- CoSbS (space group Pnma), (210) surface: ML-DFT (r2SCAN) ionization energy 4.95 eV